NdMg$_{2}$ (110)/Te$_{2}$O$_{5}$ (100) interface, lattice match 3 by ML-r2SCAN+rVV10 (remark: this method failed a lab check) → work of interfacial separation 5.70 J/m2
monoclinic La$_{4}$PdPBi$_{2}$ (P2/m, no. 10) by ML-r2SCAN+rVV10 → shear modulus 25.3 GPa
amorphous (SiO$_{2}$)$_{0.734}$(Y$_{2}$O$_{3}$)$_{0.266}$ by ML-r2SCAN+rVV10 (remark: a learned potential made the glass) → modulus of elasticity in tension 88 GPa
monoclinic Bi$_{3}$AuNi (P2$_{1}$/m, no. 11) by ML-r2SCAN+rVV10 → shear modulus 17.3 GPa